Within ML-r²SCAN, the (101) surface of BaPtAu2Ga4 in P4/mmm is found to have a surface formation energy of 0.87 J m-2.
Within ML-r²SCAN, Sc4Nb2Pt6RhF in P4/mmm is found to have a plasma energy ħω_p of 3.78 eV.
the (101) KSbN<sub>2</sub> surface in I-42d, tetragonal was studied in ML-r²SCAN+rVV10, where its ionisation energy equals 3.22 eV.
Within ML-r²SCAN with hybrid band edges, the Zr<sub>0.9</sub>Zn<sub>0.1</sub>O<sub>1.63</sub>N<sub>0.18</sub>/GaN interface (remark: a learned potential made the glass; this method failed a lab check) is found to have an electron barrier height of 1.10 eV.
Ir<sub>6</sub>SnGa<sub>3</sub>Zr<sub>2</sub> in Cm, monoclinic was studied in ML-r²SCAN, where its plasma energy ħω_p equals 3.65 eV.
Within ML-r²SCAN+U, Mn and La on each other's sites in MnLa2TeO7 in P-1 (charge: 0) is found to have an antisite pair formation energy (nearby sites) of 1.66 eV.
Within ML-r²SCAN, the O-terminated diamond(100)/La<sub>2</sub>Sn<sub>5</sub> interface is found to have a specific interfacial energy of -3.64 J m-2.
Within ML-HSE06 with spin–orbit coupling, an In<sub>0.375</sub>Al<sub>0.4375</sub>Ga<sub>0.1875</sub>As/In<sub>x</sub>Al<sub>1−x</sub>As (x = 0.25) heterostructure grown on InP(001) (remark: this method failed a lab check) is found to have a conduction-band edge of In<sub>0.25</sub>Al<sub>0.75</sub>As above that of In<sub>0.375</sub>Al<sub>0.4375</sub>Ga<sub>0.1875</sub>As of 0.35 eV.
Sc<sub>2</sub>BaTe<sub>4</sub> in Pnma, orthorhombic was studied in ML-r²SCAN, where its electronic contribution to the dielectric constant from r2SCAN equals 9.3.
Within ML-r²SCAN+rVV10, the 1L-PtSe<sub>2</sub>/IrTe<sub>2</sub> interface is found to have an unrelaxed work of separation W<sub>sep</sub> of 0.38 J m-2.
Within ML-HSE06 with spin–orbit coupling, an AlAs/MgS<sub>1−x</sub>Se<sub>x</sub> (x = 0.3125) heterostructure grown on GaAs(001) (remark: this method failed a lab check) is found to have a conduction-band edge of MgS<sub>0.6875</sub>Se<sub>0.3125</sub> above that of AlAs of 0.13 eV.
Within ML-r²SCAN with HSE06 band edges, Te on Zn's site in CdZn7Te8 in F-43m (in the growth that favours it most) (remark: further charges may be stable) is found to have a formation energy with the Fermi level at midgap of 1.73 eV.
The N<sub>O</sub> defect in CaTe<sub>2</sub>O<sub>5</sub> in P2<sub>1</sub>/c, monoclinic was studied in ML-r²SCAN with HSE06 band edges (remark: further charges may be stable), where its (−1/0) defect level above the top of the valence band equals 1.66 eV.
RuLaTe in P4/nmm, tetragonal was studied in ML-r²SCAN, where its estimated bandgap equals 0.00 eV.
Within ML-r²SCAN, the (001) CoMnYSi<sub>2</sub> surface in P4/nmm, tetragonal is found to have a surface formation energy of 1.89 J m-2.
CaPd6Al in P-6m2 was studied in ML-r²SCAN, where its plasma energy ħω_p equals 3.63 eV.